# Learned estimates of DFT results (not first-principles results)

When SrLi2Hf8N12 (C2/m, monoclinic) is calculated with ML-PBE0, the electronic permittivity is 6.6.
We ran ML-HSE06 on TlLa2CuS4 (Cmcm) and found that its electronic permittivity is 6.3.
We ran ML-r2SCAN+D3 on Ga15Ge5Sb13Se67 glass (remark: a learned potential made the glass) and found that its formation energy is -0.3 eV/atom.
We ran ML-HSE06 on a (102)-oriented surface of Ti7H38C21N2O4 (P2_1, monoclinic) (from the bulk band edges) and found that its ionization potential is 5.1 eV.
We ran ML-r2SCAN+rVV10 on a (100)-oriented surface of BaMgZnSb2 (Cmc2_1, orthorhombic) (from the bulk band edges) and found that its ionization potential is 3.9 eV.
When Zr3Pd4Sb4 (P-43m, cubic) is calculated with ML-r2SCAN, the mean lattice thermal conductivity with one isotope of each element at 300 K by the Boltzmann equation in r2SCAN is 8 W/(m K).
When a (110)-oriented surface of HoCuBi (F-43m, cubic) is calculated with ML-r2SCAN, the surface energy is 0.7 J/m2.
When Ba3BHO4 (I4/mcm, tetragonal) (300 K) is calculated with ML-r2SCAN, the isotopically pure lattice thermal conductivity is 1.6 W/(m K).
We ran ML-r2SCAN+rVV10 with HSE06 band edges on Ga(010) in contact with Bi2O3(010) (bismite type) and found that its electron barrier is 1.1 eV.
We ran ML-r2SCAN with HSE06 band edges on the ZnO(0001)/InBi interface (remark: this method failed a lab check) and found that its electron barrier is -0.3 eV.
When a S vacancy in CaAl4SnS8 (Fddd, orthorhombic) is calculated with ML-DD-RSH-CAM (remark: further charges may be stable), the transition level above valence band (0/-1) is 3.0 eV.
We ran ML-r2SCAN on LaPd2Sn2 (Immm, orthorhombic) and found that its plasma energy in r2SCAN is 4.5 eV.
When Mg2VWO6 (P1, triclinic) is calculated with ML-r2SCAN+U and HSE06, the electronic permittivity is 5.2.
We ran ML-r2SCAN, quasi-harmonic to first order on Th2Zr6Zn3CuN12 (Pmc21) and found that its mean linear thermal expansion at 300 K by r2SCAN is 8 10⁻⁶/K.
We ran ML-r2SCAN with HSE06 band edges on C on O's site in Ba2SnO4 (I4/mmm) (remark: further charges may be stable) and found that its transition level above valence band (0/-1) is 3.0 eV.
We ran ML-r2SCAN+rVV10 on Fr8Na3LiAl4P8 (Ibam) and found that its bulk modulus is 25 GPa.
When tetragonal Sr4As2O(001)/rhombohedral B(11-20) is calculated with ML-r2SCAN+rVV10 with HSE06 band edges, the valence offset (film less substrate) is -1.0 eV.
When the InP(100)/ZrGa2 interface is calculated with ML-r2SCAN with HSE06 band edges (remark: this method failed a lab check), the electron barrier is 0.3 eV.
We ran ML-r2SCAN on the diamond(100)/ScNi2 interface and found that its interface energy is 3.3 J/m².
We ran ML-r2SCAN+rVV10 on the (001) surface of UGeTe (I4/mmm) and found that its surface energy is 0.5 J/m2.
We ran ML-r2SCAN+rVV10 on GeSi2Te5 (P-1, triclinic) and found that its estimated band gap is 0.7 eV.
We ran ML-r2SCAN+U on W4PCl11 (P1, triclinic) and found that its electron effective mass is 11 m_e.
We ran ML-r2SCAN+rVV10 on K3TlNp2S6 (Imm2, orthorhombic) and found that its hole mass is 3 m_e.
We ran ML-r2SCAN on the 3C-SiC(100)/Mg3La interface and found that its interface energy is 1.5 J/m².
We ran an ML model of a dielectric-dependent hybrid with spin–orbit coupling on KTaO3/PbSnO3 on PbHf0.75Ti0.25O3(001) (remark: this method failed a lab check) and found that its hole barrier from the first layer into the second is -0.4 eV.
When As incorporated on the Te sublattice in Ag2SnTe2Se (Cmc2_1, orthorhombic) (under the most favorable growth conditions for the defect) is calculated with ML-r2SCAN+rVV10 with HSE06 band edges (remark: further charges may be stable), the formation energy with Fermi level in mid gap is 0.8 eV.
We ran ML-HSE06 on Sc3CuGeS7 (P1) and found that its electronic permittivity is 6.7.
When a (001)-oriented surface of CuAlTiS4 (P4_122, tetragonal) is calculated with ML-r2SCAN+rVV10, the ionization potential is 5.7 eV.
We ran ML-r2SCAN, quasi-harmonic to first order on LiB6O9F (P2_1, monoclinic) and found that its mean linear thermal expansion at 300 K by r2SCAN is 11 10⁻⁶/K.
We ran ML-r2SCAN+rVV10 on Ho(OH)2Cl (P2_1/m, monoclinic) (remark: 4f levels left out) and found that its estimated band gap is 5.3 eV.
When Cs(NH3)NH2 (Pnma, orthorhombic) is calculated with ML-GW (G0W0 from r2SCAN), the estimated band gap is 5.3 eV.
We ran ML-r2SCAN with hybrid band edges on amorphous Ti0.9Sc0.1O1.95 on In2AsP (remark: a learned potential made the glass; this method failed a lab check) and found that its electron barrier is 1.6 eV.